# Surrogate-model predictions for materials that may not exist

junction between LaGaO$_{3}$ and LaScO$_{3}$ grown on SrTiO$_{3}$(001) by an ML model of a dielectric-dependent hybrid with spin–orbit coupling (remark: this method failed a lab check) -> E$_{v}$(LaGaO$_{3}$) - E$_{v}$(LaScO$_{3}$) -0.14 eV
junction between BaTiO$_{3}$ and KTa$_{0.5}$Nb$_{0.5}$O$_{3}$ grown on SrHfO$_{3}$(001) by an ML model of a dielectric-dependent hybrid with spin–orbit coupling (remark: this method failed a lab check) -> E$_{v}$(BaTiO$_{3}$) - E$_{v}$(KTa$_{0.5}$Nb$_{0.5}$O$_{3}$) 0.17 eV
junction between SrZrO$_{3}$ and BaSnO$_{3}$ grown on SrZrO$_{3}$(001) by an ML model of a dielectric-dependent hybrid with spin–orbit coupling (remark: this method failed a lab check) -> E$_{v}$(SrZrO$_{3}$) - E$_{v}$(BaSnO$_{3}$) -0.02 eV
junction between Ba$_{0.5}$Pb$_{0.5}$HfO$_{3}$ and KTaO$_{3}$ grown on LaScO$_{3}$(001) by an ML model of a dielectric-dependent hybrid with spin–orbit coupling (remark: this method failed a lab check) -> E$_{v}$(Ba$_{0.5}$Pb$_{0.5}$HfO$_{3}$) - E$_{v}$(KTaO$_{3}$) 0.58 eV
junction between β-Al$_{0.75}$Ga$_{1.25}$O$_{3}$ and β-Al$_{1.5}$In$_{0.25}$Ga$_{0.25}$O$_{3}$ grown on β-Al$_{0.25}$Ga$_{1.75}$O$_{3}$(010) by an ML model of a dielectric-dependent hybrid with spin–orbit coupling (remark: this method failed a lab check) -> E$_{v}$(β-Al$_{0.75}$Ga$_{1.25}$O$_{3}$) - E$_{v}$(β-Al$_{1.5}$In$_{0.25}$Ga$_{0.25}$O$_{3}$) 0.22 eV
junction between KTa$_{0.5}$Sb$_{0.5}$O$_{3}$ and K$_{0.5}$Ag$_{0.5}$TaO$_{3}$ grown on PbSnO$_{3}$(001) by an ML model of a dielectric-dependent hybrid with spin–orbit coupling (remark: this method failed a lab check) -> E$_{v}$(KTa$_{0.5}$Sb$_{0.5}$O$_{3}$) - E$_{v}$(K$_{0.5}$Ag$_{0.5}$TaO$_{3}$) -0.51 eV
β-In0.5Ga1.5O3/β-Ga2O3 on β-Al0.75Ga1.25O3(001) by an ML model of a dielectric-dependent hybrid with spin–orbit coupling (remark: this method failed a lab check) -> E$_{v}$(β-In$_{0.5}$Ga$_{1.5}$O$_{3}$) - E$_{v}$(β-Ga$_{2}$O$_{3}$) 0.19 eV
junction between CaZr$_{0.25}$Sn$_{0.75}$O$_{3}$ and KTaO$_{3}$ grown on AgTa$_{0.25}$Sb$_{0.75}$O$_{3}$(001) by an ML model of a dielectric-dependent hybrid with spin–orbit coupling (remark: this method failed a lab check) -> E$_{v}$(CaZr$_{0.25}$Sn$_{0.75}$O$_{3}$) - E$_{v}$(KTaO$_{3}$) -0.43 eV
junction between β-Al$_{0.75}$Ga$_{1.25}$O$_{3}$ and β-AlIn$_{0.5}$Ga$_{0.5}$O$_{3}$ grown on β-Al$_{0.75}$Ga$_{1.25}$O$_{3}$(001) by an ML model of a dielectric-dependent hybrid with spin–orbit coupling (remark: this method failed a lab check) -> E$_{v}$(β-Al$_{0.75}$Ga$_{1.25}$O$_{3}$) - E$_{v}$(β-AlIn$_{0.5}$Ga$_{0.5}$O$_{3}$) -0.21 eV
junction between PbSn$_{0.5}$Ti$_{0.5}$O$_{3}$ and AgNbO$_{3}$ grown on AgTaO$_{3}$(001) by an ML model of a dielectric-dependent hybrid with spin–orbit coupling (remark: this method failed a lab check) -> E$_{v}$(PbSn$_{0.5}$Ti$_{0.5}$O$_{3}$) - E$_{v}$(AgNbO$_{3}$) -0.01 eV
β-AlGaO3/β-Ga2O3 on β-Al1.25Ga0.75O3(010) by an ML model of a dielectric-dependent hybrid with spin–orbit coupling (remark: this method failed a lab check) -> E$_{v}$(β-AlGaO$_{3}$) - E$_{v}$(β-Ga$_{2}$O$_{3}$) -0.01 eV
junction between CaZr$_{0.5}$Hf$_{0.5}$O$_{3}$ and LaAl$_{0.25}$Sc$_{0.75}$O$_{3}$ grown on BaHf$_{0.75}$Ge$_{0.25}$O$_{3}$(001) by an ML model of a dielectric-dependent hybrid with spin–orbit coupling (remark: this method failed a lab check) -> E$_{v}$(CaZr$_{0.5}$Hf$_{0.5}$O$_{3}$) - E$_{v}$(LaAl$_{0.25}$Sc$_{0.75}$O$_{3}$) -0.51 eV
junction between SrSnO$_{3}$ and KTaO$_{3}$ grown on Sr$_{0.5}$Ca$_{0.5}$SnO$_{3}$(001) by an ML model of a dielectric-dependent hybrid with spin–orbit coupling (remark: this method failed a lab check) -> E$_{v}$(SrSnO$_{3}$) - E$_{v}$(KTaO$_{3}$) -0.49 eV
junction between BaHf$_{0.5}$Ti$_{0.5}$O$_{3}$ and Sr$_{0.5}$Pb$_{0.5}$TiO$_{3}$ grown on SrHf$_{0.5}$Ti$_{0.5}$O$_{3}$(001) by an ML model of a dielectric-dependent hybrid with spin–orbit coupling (remark: this method failed a lab check) -> E$_{v}$(BaHf$_{0.5}$Ti$_{0.5}$O$_{3}$) - E$_{v}$(Sr$_{0.5}$Pb$_{0.5}$TiO$_{3}$) -1.08 eV
NaSbO3/Sr0.5Pb0.5TiO3 on PbSn0.75Ti0.25O3(001) by an ML model of a dielectric-dependent hybrid with spin–orbit coupling (remark: this method failed a lab check) -> E$_{v}$(NaSbO$_{3}$) - E$_{v}$(Sr$_{0.5}$Pb$_{0.5}$TiO$_{3}$) -1.48 eV
junction between Ba$_{0.5}$Sr$_{0.5}$Hf$_{0.25}$Sn$_{0.75}$O$_{3}$ and La$_{0.5}$Y$_{0.5}$Sc$_{0.5}$In$_{0.5}$O$_{3}$ grown on SrHf$_{0.75}$Ti$_{0.25}$O$_{3}$(001) by an ML model of a dielectric-dependent hybrid with spin–orbit coupling (remark: this method failed a lab check) -> E$_{v}$(Ba$_{0.5}$Sr$_{0.5}$Hf$_{0.25}$Sn$_{0.75}$O$_{3}$) - E$_{v}$(La$_{0.5}$Y$_{0.5}$Sc$_{0.5}$In$_{0.5}$O$_{3}$) -0.64 eV